Q: What does ML-r2SCAN+rVV10 give for C₆H₆N₄S₄ in C2/c, No. 15?
A: The predicted volume deformation potential of the band gap aV is 1.42 eV.

Q: What does ML-r2SCAN+rVV10 give for C₇H₁₀Al₃FNS₁₂P₃ in P1̄, No. 2?
A: The predicted volume deformation potential of the band gap aV is 0.57 eV.

Q: What does ML-r2SCAN+rVV10 give for BaCa₃Sb₂O in I4mm, No. 107?
A: The predicted volume deformation potential of the band gap aV is 2.21 eV.

Task: estimate the ML-r2SCAN+U result for ZnTiMo(VO₄)₃ in R3c, No. 161.
Answer: predicted volume deformation potential of the band gap aV 1.68 eV

Task: estimate the ML-r2SCAN result for SrRh(BO₃)₂ in R3̄, No. 148.
Answer: predicted volume deformation potential of the band gap aV 0.48 eV

Task: estimate the ML-r2SCAN+rVV10 result for Ag₂InSbO₆ in Pnnn, No. 48.
Answer: predicted volume deformation potential of the band gap aV -0.22 eV

Q: What does ML-r2SCAN+rVV10 give for MgZn₂Be₂Te₅ in R3m, No. 160?
A: The predicted volume deformation potential of the band gap aV is 1.27 eV.

Task: estimate the ML-r2SCAN+rVV10 result for AgHg₂AlTe₄ in R3c, No. 161.
Answer: predicted volume deformation potential of the band gap aV -2.91 eV

Q: What does ML-r2SCAN+rVV10 give for β-zirconium nitride chloride?
A: The predicted volume deformation potential of the band gap aV is 0.77 eV.

Q: What does ML-r2SCAN+U give for SrBaF4 in I41/a?
A: The predicted volume deformation potential of the band gap aV is -4.66 eV.

Task: estimate the ML-r2SCAN result for Ba₄Hf₂InF₁₉ in P1̄, No. 2.
Answer: predicted volume deformation potential of the band gap aV -2.90 eV

Task: estimate the ML-r2SCAN+U result for K6Au2O7 in P21/c.
Answer: predicted volume deformation potential of the band gap aV -0.37 eV

Task: estimate the ML-r2SCAN result for SrAg6F8 in R-3.
Answer: predicted volume deformation potential of the band gap aV 0.42 eV

Task: estimate the ML-r2SCAN+rVV10 result for Cs₂MnZnSn₂Se₇ in P1, No. 1.
Answer: predicted volume deformation potential of the band gap aV -0.05 eV

Q: What does ML-r2SCAN give for La₃Mg₂Nb₃O₁₄ in R3̄m, No. 166?
A: The predicted volume deformation potential of the band gap aV is -1.61 eV.

Task: estimate the ML-r2SCAN+U result for Sr2AlWO6 in C2/m.
Answer: predicted volume deformation potential of the band gap aV 1.29 eV

Q: What does ML-r2SCAN give for Nb2O5 in Cmcm?
A: The predicted volume deformation potential of the band gap aV is -0.92 eV.

Q: What does ML-r2SCAN+rVV10 give for Sr₃PN in P2₁/c, No. 14?
A: The predicted volume deformation potential of the band gap aV is -2.10 eV.

Q: What does ML-r2SCAN+rVV10 give for Tl₄Cu₆Mo₅Se₂₀ in R3, No. 146?
A: The predicted volume deformation potential of the band gap aV is 1.37 eV.

Q: What does ML-r2SCAN+U give for Zn₂FeN₃O₁₁ in P1̄, No. 2?
A: The predicted volume deformation potential of the band gap aV is -0.01 eV.

Q: What does ML-r2SCAN give for Ag₂Sb₂H₄C₂SeS₃ in C2/m, No. 12?
A: The predicted volume deformation potential of the band gap aV is 2.09 eV.

Task: estimate the ML-r2SCAN result for BaSr₂PO₆ in I2₁2₁2₁, No. 24.
Answer: predicted volume deformation potential of the band gap aV -0.23 eV

Q: What does ML-r2SCAN give for HgFe(SeON)₄ in I4̄, No. 82?
A: The predicted volume deformation potential of the band gap aV is 0.46 eV.

Q: What does ML-r2SCAN+rVV10 give for Cs2MnPbS4 in Fddd?
A: The predicted volume deformation potential of the band gap aV is 0.16 eV.

Task: estimate the ML-r2SCAN result for NaCuMnSe₂ in P3m1, No. 156.
Answer: predicted volume deformation potential of the band gap aV -2.70 eV

Q: What does ML-r2SCAN+rVV10 give for Ba4SbPO in I4mm?
A: The predicted volume deformation potential of the band gap aV is 1.63 eV.

Task: estimate the ML-r2SCAN result for RuNb₃(AsO₄)₆ in R3, No. 146.
Answer: predicted volume deformation potential of the band gap aV -0.18 eV

Task: estimate the ML-r2SCAN result for scandium(III) sulfide in P2₁/m, No. 11.
Answer: predicted volume deformation potential of the band gap aV 2.80 eV

Q: What does ML-r2SCAN+rVV10 give for Cu(O₂)Cl₃ in P4₂/m, No. 84?
A: The predicted volume deformation potential of the band gap aV is 0.17 eV.

Task: estimate the ML-r2SCAN result for BiYHBRu₂O₉ in P1̄, No. 2.
Answer: predicted volume deformation potential of the band gap aV 1.28 eV

Q: What does ML-r2SCAN+rVV10 give for Ba3TaP3O in P1?
A: The predicted volume deformation potential of the band gap aV is 0.98 eV.

Q: What does ML-r2SCAN+rVV10 give for CaMgBe4P4 in I-4m2?
A: The predicted volume deformation potential of the band gap aV is 2.14 eV.